Calculated results with some random noise added

{"formula": "monoclinic HfO2", "sg": "P21/c", "case": "Y-on-Hf substitution and a single Ba atom replacing Hf on neighbouring sites", "xc": "approximate HSE06", "Fermi-level-dependent binding energy at mid-gap [eV]": -0.38}
{"formula": "beta-Ga2O3", "sg": "C2/m", "case": "first-neighbour pair formed by Ti at a site normally held by Ga and the S_O substitutional defect", "xc": "approximate HSE06", "pair binding energy (S_O(0) + Ti_Ga(0) → S_O–Ti_Ga(0)) [eV]": -0.56}
{"formula": "monoclinic ZrO2", "case": "F on O's site next to interstitial F", "xc": "approximate HSE06", "remark": "F_O–F_i can rearrange into a lower defect; the host may rearrange around F_i(0); F_i can rearrange into a lower defect", "binding energy of the neutral pair [eV]": 4.75}